Estimates for ideal, clean interfaces

estimated r2SCAN+rVV10 run on Fm-3m Cu(110) deposited on Pnma MoGe2(100) finished: work of separation = 3.2 J/m²
estimated r2SCAN+rVV10 run on Fm-3m Cu(100) deposited on R-3m RbTbSe2(10-14) (remark: this method failed a lab check: work of separation) finished: work of separation = 0.9 J/m²
estimated r2SCAN+rVV10 run on P42/mnm RuO2(110) deposited on P-3m1 Sm2O2S(01-11) (remark: this method failed a lab check: work of separation) finished: work of separation = 1.6 J/m²
estimated r2SCAN+rVV10 run on P4/mbm Nb3B2(110) deposited on Pm-3m YZn(111) finished: work of separation = 3.6 J/m²
estimated r2SCAN+rVV10 run on P-3m1 Ge2Sb2Te5(0001) deposited on Fm-3m SrO(100) finished: work of separation = 0.4 J/m²
estimated r2SCAN+rVV10 run on Fd-3m ZrW2(111) deposited on Pm-3m ThTe(110) finished: work of separation = 3.1 J/m²
estimated r2SCAN+rVV10 run on P63/mmc MnAs(10-10) on I41/amd YSi2(001) finished: work of separation = 1.6 J/m²
estimated r2SCAN+rVV10 run on I4/mmm MoSi2(001) on Imm2 Cu2GeTe3(010) finished: work of separation = 1.1 J/m²
estimated r2SCAN+rVV10 run on Immm V3B4(110) deposited on Fm-3m KBr(100) (remark: this method failed a lab check: work of separation) finished: work of separation = 0.4 J/m²
estimated r2SCAN+rVV10 run on P-43m Cu3TaS4(110) deposited on C2/c BiO2(100) finished: work of separation = 1 J/m²
estimated r2SCAN+rVV10 run on Pnnm NiSb2(110) deposited on Fm-3m NaCl(100) (remark: this method failed a lab check: work of separation) finished: work of separation = 0.3 J/m²
estimated r2SCAN+rVV10 run on Cmcm Y3Ge4(001) deposited on P6/mmm TaB2(10-11) finished: work of separation = 2.1 J/m²
estimated r2SCAN+rVV10 run on Im-3m Fe(110) deposited on P-3m1 Ag2F(10-10) finished: work of separation = 2.2 J/m²
estimated r2SCAN+rVV10 run on P6/mmm CoSn(10-10) on Pnma FeB(001) finished: work of separation = 3.1 J/m²
estimated r2SCAN+rVV10 run on Cmcm ScGe(111) deposited on P42/mnm MgF2(110) (remark: this method failed a lab check: work of separation) finished: work of separation = 0.6 J/m²
estimated r2SCAN+rVV10 run on Cmc21 Mg2PN3(100) deposited on P21212 As2SO6(001) finished: work of separation = 0.6 J/m²
estimated r2SCAN+rVV10 run on Pm-3m CsBr(110) deposited on C2/m AlNbO4(110) finished: work of separation = 0.7 J/m²
estimated r2SCAN+rVV10 run on P63/mmc Zr3Al3C5(0001) deposited on Fm-3m GeTe(110) (remark: this method failed a lab check: work of separation) finished: work of separation = 1.6 J/m²
estimated r2SCAN+rVV10 run on P4/mmm CoPt(100) deposited on Fm-3m CaF2(110) (remark: this method failed a lab check: work of separation) finished: work of separation = 1.4 J/m²
estimated r2SCAN+rVV10 run on P-6m2 MoC(10-10) deposited on C2/m GaTe(20-1) (remark: this method failed a lab check: work of separation) finished: work of separation = 0.5 J/m²
estimated r2SCAN+rVV10 run on Pt(001) on BaO-terminated BaTiO3(001) (cubic perovskite structure) (remark: this method failed a lab check: a work of adhesion's change between two substrates) finished: work of separation = 0.9 J/m²
estimated r2SCAN+rVV10 run on Fm-3m ZrN(100) on P63/mmc Hf2S(10-12) finished: work of separation = 3.2 J/m²
estimated r2SCAN+rVV10 run on AgMg(110) on VN(110) (rock salt structure) (remark: this method has passed no lab check, and failed one on pairs that react) finished: work of separation = 2.3 J/m²
estimated r2SCAN+rVV10 run on Pd(001) on N-terminated Ta2N(11−21) (ε-Fe2N structure) (remark: this method has passed no lab check, and failed one on pairs that react) finished: work of separation = 3.1 J/m²
estimated r2SCAN+rVV10 run on P4/mmm CoPt(100) deposited on Cmcm InBr(010) (remark: this method failed a lab check: work of separation) finished: work of separation = 1.2 J/m²
estimated r2SCAN+rVV10 run on P6/mmm CoSn(0001) deposited on R-3m Sb(0001) finished: work of separation = 1.3 J/m²
estimated r2SCAN+rVV10 run on P6/mmm YSi2(10-11) deposited on Im-3m Na(100) finished: work of separation = 0.8 J/m²
estimated r2SCAN+rVV10 run on P63/mmc RhTe(10-10) deposited on Fm-3m Pt(100) finished: work of separation = 2.4 J/m²
estimated r2SCAN+rVV10 run on P63/mmc Be(0001) deposited on Pm-3m SmRh(110) finished: work of separation = 2.9 J/m²
estimated r2SCAN+rVV10 run on C2/c Nb2O5(100) on Pnma PbBr2(001) finished: work of separation = 0.4 J/m²
estimated r2SCAN+rVV10 run on Fd-3m Ge(100) deposited on Cmce LaOS(201) finished: work of separation = 1.6 J/m²
estimated r2SCAN+rVV10 run on P4/mmm NbIr(110) deposited on Pnma NiSi(001) finished: work of separation = 4.3 J/m²